Compound & Symmetry & Functional & Bare intraband plasma frequency ħω_p [eV] \\
\hline
ZrSnMnIr & F-43m & ML-DFT-r2SCAN & 3.0 \\
Sc$_2$MnGa & Cmcm & ML-DFT-r2SCAN & 3.3 \\
CaPdPtGe$_2$ & I$\bar{4}$m2 & ML-DFT-r2SCAN & 5.2 \\
Ta$_4$NbZr & P4/mmm & ML-DFT-r2SCAN & 6.6 \\